Machine-learning estimates for materials that may not exist (not simulated directly):

When amorphous aluminum-germanium-arsenic-tellurium (10 at.% Al, 7 at.% Ge, 8 at.% As and 75 at.% Te) is calculated with ML-r2SCAN+D3 (remark: a learned potential made the glass), the energy of formation per atom is 0.00 eV atom⁻¹. When amorphous Sr29Ga10.4Ti5.9O51.4N3.3 is calculated with ML-r2SCAN (remark: a learned potential made the glass), the energy of formation per atom is -2.78 eV atom⁻¹. We ran ML-r2SCAN on amorphous Al-Si-Mg-O (cation ratio Al:Si:Mg = 49:26:25) (remark: a learned potential made the glass) and found that its energy of formation per atom is -3.02 eV atom⁻¹. We ran ML-r2SCAN on amorphous Si21Al18.6O41N19.3 (remark: a learned potential made the glass) and found that its energy of formation per atom is -2.33 eV atom⁻¹. We ran ML-r2SCAN on amorphous Al30.9Mg15.9O35.1N18.1 (remark: a learned potential made the glass) and found that its energy of formation per atom is -2.32 eV atom⁻¹. When amorphous As61Al39 oxide is calculated with ML-r2SCAN (remark: a learned potential made the glass), the energy of formation per atom is -2.37 eV atom⁻¹. We ran ML-r2SCAN+D3 on amorphous Ga12Sb12Te76 (remark: a learned potential made the glass) and found that its energy of formation per atom is -0.04 eV atom⁻¹. We ran ML-r2SCAN+D3 on amorphous arsenic-antimony-tellurium-selenium (6 at.% As, 18 at.% Sb, 73 at.% Te and 3 at.% Se) (remark: a learned potential made the glass) and found that its energy of formation per atom is 0.05 eV atom⁻¹. We ran ML-r2SCAN+D3 on amorphous gallium-germanium-antimony-selenium (3 at.% Ga, 4 at.% Ge, 6 at.% Sb and 87 at.% Se) (remark: a learned potential made the glass) and found that its energy of formation per atom is -0.01 eV atom⁻¹. We ran ML-r2SCAN on amorphous Si-Al-Ti-O (cation ratio Si:Al:Ti = 57:30:13) (remark: a learned potential made the glass) and found that its energy of formation per atom is -2.99 eV atom⁻¹. We ran ML-r2SCAN on amorphous Si27.4Al7.3Sc1.8O53.3N10.2 (remark: a learned potential made the glass) and found that its energy of formation per atom is -2.62 eV atom⁻¹. We ran ML-r2SCAN on amorphous Ge78Hf22 oxynitride with 12% N (remark: a learned potential made the glass) and found that its energy of formation per atom is -2.14 eV atom⁻¹. When amorphous gallium-silicon-antimony-selenium (16 at.% Ga, 18 at.% Si, 12 at.% Sb and 54 at.% Se) is calculated with ML-r2SCAN+D3 (remark: a learned potential made the glass), the energy of formation per atom is -0.34 eV atom⁻¹. When amorphous gallium-arsenic-antimony-selenium (7 at.% Ga, 20 at.% As, 14 at.% Sb and 59 at.% Se) is calculated with ML-r2SCAN+D3 (remark: a learned potential made the glass), the energy of formation per atom is -0.17 eV atom⁻¹. We ran ML-r2SCAN+D3 on amorphous gallium-antimony-tellurium (14 at.% Ga, 9 at.% Sb and 77 at.% Te) (remark: a learned potential made the glass) and found that its energy of formation per atom is -0.05 eV atom⁻¹. When amorphous Al78Si12Sc8Ta2 oxide is calculated with ML-r2SCAN (remark: a learned potential made the glass), the energy of formation per atom is -3.14 eV atom⁻¹. We ran ML-r2SCAN+D3 on amorphous Sb16As24Se60 (remark: a learned potential made the glass) and found that its energy of formation per atom is -0.07 eV atom⁻¹. When amorphous Al/Sc-doped SiO2 (9 cation % Al and 2 cation % Sc) is calculated with ML-r2SCAN (remark: a learned potential made the glass), the energy of formation per atom is -2.94 eV atom⁻¹. We ran ML-r2SCAN on amorphous Al50Ta24Si16Ti10 oxide (remark: a learned potential made the glass) and found that its energy of formation per atom is -3.04 eV atom⁻¹. We ran ML-r2SCAN+D3 on amorphous germanium-antimony-tellurium-sulfur (18 at.% Ge, 26 at.% Sb, 45 at.% Te and 11 at.% S) (remark: a learned potential made the glass) and found that its energy of formation per atom is -0.02 eV atom⁻¹. When amorphous Si25.1Mg9.3Sc4.2O52.8N8.6 is calculated with ML-r2SCAN (remark: a learned potential made the glass), the energy of formation per atom is -2.70 eV atom⁻¹. When amorphous Si34Ta26Sc23Ti17 oxide is calculated with ML-r2SCAN (remark: a learned potential made the glass), the energy of formation per atom is -3.08 eV atom⁻¹. When amorphous Ge14Sb10Te76 is calculated with ML-r2SCAN+D3 (remark: a learned potential made the glass), the energy of formation per atom is 0.06 eV atom⁻¹. We ran ML-r2SCAN on amorphous Al-La-Ta-O (cation ratio Al:La:Ta = 58:34:8) (remark: a learned potential made the glass) and found that its energy of formation per atom is -3.35 eV atom⁻¹.